Values estimated by a neural network

1. LiBe₂BO₄ (space group Pmn2₁), (0 0 1) facet: ML-DFT (r2SCAN) ionization energy 6.7 eV
2. Ti₂ON₂ (space group Cmc2₁), (1 3 0) facet: ML-r2SCAN+rVV10 ionization energy 5.5 eV